Properties predicted by machine learning for known or invented materials (not simulated directly):

ML-r²SCAN+rVV10 run on trigonal SiO2(10-10) with a hexagonal WN(0001) overlayer (remark: this method failed a lab check) finished: work of separation = 3.73 J m⁻²
ML-r²SCAN+rVV10 run on tetragonal SnF4(001) with an orthorhombic YCrO3(100) overlayer (remark: this method failed a lab check) finished: work of separation = 1.45 J m⁻²
ML-r²SCAN+rVV10 run on tetragonal CuAl2(101) with a monoclinic Pt6Si5(001) overlayer (remark: this method failed a lab check) finished: work of separation = 3.07 J m⁻²
ML-r²SCAN+rVV10 run on TiO2(101) (I41/amd) with a tetragonal NbRu(101) overlayer, coincidence cell 2 (remark: this method failed a lab check) finished: work of separation = 2.08 J m⁻²
ML-r²SCAN+rVV10 run on cubic InSb(110) with a cubic HfRu(100) overlayer (remark: this method failed a lab check) finished: work of separation = 2.73 J m⁻²
ML-r²SCAN+rVV10 run on C2/c ZnSiO3(100) on P63/mmc K3As(0001), fit 2 (remark: this method failed a lab check) finished: work of separation = 1.60 J m⁻²
ML-r²SCAN+rVV10 run on cubic BeS(110) with a cubic ZrMo2(111) overlayer (remark: this method failed a lab check) finished: work of separation = 2.03 J m⁻²
ML-r²SCAN+rVV10 run on rutile-type CoF2(110) with a trigonal PtSe2(0001) overlayer, coincidence cell 4 (remark: this method failed a lab check) finished: work of separation = 0.30 J m⁻²
ML-r²SCAN+rVV10 run on cubic AlP(110) with a rhombohedral Ti5Al2C3(0001) overlayer (remark: this method failed a lab check) finished: work of separation = 3.08 J m⁻²
ML-r²SCAN+rVV10 run on tetragonal InGaAs2(100) [zincblende (110)] with a tetragonal SrHBr(001) overlayer (remark: this method failed a lab check) finished: work of separation = 0.25 J m⁻²
ML-r²SCAN+rVV10 run on rhombohedral KLaO2(0001) with a tetragonal Hf2Si(101) overlayer (remark: this method failed a lab check) finished: work of separation = 0.43 J m⁻²
ML-r²SCAN+rVV10 run on I-42d ZnGeP2(110) on Ia-3 AgSbF6(110) (remark: this method failed a lab check) finished: work of separation = 0.81 J m⁻²